None of the values below was calculated or measured; each is a machine-learned estimate of what the named method would yield. Some random noise has been added.

The predicted binding energy (positive if they attract) (between neutral defects) for B on In's site next to Te on P's site in zinc-blende InP (F-43m), using estimated hybrid DFT (HSE06), is 0.5 eV.
For In on Al's site next to interstitial Pt in wurtzite AlN (P63mc), the complex binding energy (neutral defects, isolated defects minus complex) at the estimated hybrid DFT (HSE06) level of theory is 0.91 eV.
Using estimated hybrid DFT (HSE06), we find that the binding energy (positive if they attract) (between neutral defects) for In on Ti's site next to Si on O's site in anatase TiO2 (I41/amd) is 1.1 eV.
The estimated hybrid DFT (HSE06) neutral binding energy (referenced to the two isolated neutral defects, positive if pairing is favoured) for the Al_W substitutional defect next to the sulfur adatom in 1L WSe2 is 0.7 eV.
The estimated hybrid DFT (HSE06) functional places the binding energy (neutral pair from neutral constituents, positive if bound) for As on C's site next to Bi on Si's site in 4H-SiC (P63mc) at 0.1 eV.
Note that the estimated hybrid DFT (HSE06) binding energy (energy released on pairing) for neutral pair from neutral constituents for the complex formed by a Cr interstitial and a La atom occupying an Al lattice site in θ-Al2O3 is 0.88 eV.
The estimated hybrid DFT (HSE06) functional places the association energy (energy released on pairing, with all species neutral) for a complex of substitutional manganese on the Mo site and chromium substituting for Mo at nearest-neighbour separation in 1L MoSe2 at 0.9 eV.
Based on estimated hybrid DFT (HSE06), the pair binding energy for neutral pair from neutral constituents (positive = bound) for a defect pair of Fe at an interstitial site and P replacing S (Fe_i–P_S) in 2H-molybdenum(IV) sulfide (P63/mmc, #194) is estimated at 1.74 eV.
The estimated hybrid DFT (HSE06) binding energy (positive if they attract) (between neutral defects) for the H$_{O}$–Fe$_{Al}$ center in θ-aluminum oxide (C2/m, monoclinic) is 0.0 eV.
For the complex formed by a niobium interstitial and a molybdenum interstitial in sinoite (disilicon dinitride oxide), estimated hybrid DFT (HSE06) gives the E_bind for neutral defects (positive if bound) as 2.8 eV.
Evaluating the association energy for neutral defects (positive if bound) for a defect pair of substitutional Br on the O site and substitutional Cu on the Sn site in rutile tin dioxide (P4_2/mnm, No. 136) with estimated hybrid DFT (HSE06) gives 3.34 eV.
We report the estimated hybrid DFT (HSE06) binding energy E$_{b}$ for neutral defects (positive = bound) for the tantalum interstitial next to the gold interstitial ($\mathrm{Ta_{i}}$–$\mathrm{Au_{i}}$) in 2H-molybdenum disulphide (P6$_{3}$/mmc, no. 194) as 0.5 eV.
